Estimated by a model fitted to DFT

With surrogate HSE06, we obtain for Ge on Ga's site next to La on Ga's site in wurtzite GaN a defect-pair binding energy for Ge_Ga(+1) + La_Ga(0) → Ge_Ga–La_Ga(+1) of 0.11 eV.